YAl₃N₄ (space group P4̄3m, cubic), neutral point defect V(Y), Y-rich | ML-r2SCAN | E_f: 7.25 eV